Approximate values from a learned model for materials that may not exist (not simulated directly).

We ran ML-HSE06 with spin–orbit coupling on an AlP/Al₀.₇₅Ga₀.₂₅As₀.₉₃₇₅P₀.₀₆₂₅ heterostructure, pseudomorphic on Al₀.₉₃₇₅Ga₀.₀₆₂₅As(001) (remark: this method failed a lab check) and found that its conduction-band offset (Al₀.₇₅Ga₀.₂₅As₀.₉₃₇₅P₀.₀₆₂₅ minus AlP) is 0.56 eV.
When an InGaAs (In fraction 0.5)/InAlP (In fraction 0.5625) heterostructure, pseudomorphic on InP(001) is calculated with ML-HSE06 with spin–orbit coupling (remark: this method failed a lab check), the conduction-band offset (In₀.₅₆₂₅Al₀.₄₃₇₅P minus In₀.₅Ga₀.₅As) is 0.68 eV.
We ran ML-HSE06 with spin–orbit coupling on a SiSn (Sn fraction 0.90625)/Ge heterostructure, pseudomorphic on In₀.₉₆Ga₀.₀₄P(001) (remark: this method failed a lab check) and found that its conduction-band offset (Ge minus Si₀.₀₉₃₇₅Sn₀.₉₀₆₂₅) is -0.35 eV.
When an InAlAs (In fraction 0.1875)/Hf heterostructure, pseudomorphic on InP(001) is calculated with ML-HSE06 with spin–orbit coupling (remark: this method failed a lab check), the conduction-band offset (Hf minus In₀.₁₈₇₅Al₀.₈₁₂₅As) is 0.02 eV.
When an In₀.₅Al₀.₃₇₅Ga₀.₁₂₅As/In₀.₇₅Al₀.₂₅As₀.₈₇₅Sb₀.₁₂₅ heterostructure, pseudomorphic on AlSb(110) is calculated with ML-HSE06 with spin–orbit coupling (remark: this method failed a lab check), the conduction-band offset (In₀.₇₅Al₀.₂₅As₀.₈₇₅Sb₀.₁₂₅ minus In₀.₅Al₀.₃₇₅Ga₀.₁₂₅As) is -0.01 eV.
We ran ML-HSE06 with spin–orbit coupling on an In₀.₈₇₅Ga₀.₁₂₅As₀.₂₅P₀.₇₅/InGaAs (In fraction 0.375) heterostructure, pseudomorphic on GaAs(110) (remark: this method failed a lab check) and found that its conduction-band offset (In₀.₃₇₅Ga₀.₆₂₅As minus In₀.₈₇₅Ga₀.₁₂₅As₀.₂₅P₀.₇₅) is -0.09 eV.
We ran ML-HSE06 with spin–orbit coupling on an InGaAs (In fraction 0.8125)/Cd₀.₃₁₂₅Mg₀.₆₈₇₅S₀.₄₃₇₅Se₀.₅₆₂₅ heterostructure, pseudomorphic on InP(001) (remark: this method failed a lab check) and found that its conduction-band offset (Cd₀.₃₁₂₅Mg₀.₆₈₇₅S₀.₄₃₇₅Se₀.₅₆₂₅ minus In₀.₈₁₂₅Ga₀.₁₈₇₅As) is 0.84 eV.
We ran ML-HSE06 with spin–orbit coupling on an In₀.₁₂₅Al₀.₁₈₇₅Ga₀.₆₈₇₅Sb/InAlSb (In fraction 0.5625) heterostructure, pseudomorphic on GaSb(110) (remark: this method failed a lab check) and found that its conduction-band offset (In₀.₅₆₂₅Al₀.₄₃₇₅Sb minus In₀.₁₂₅Al₀.₁₈₇₅Ga₀.₆₈₇₅Sb) is 0.11 eV.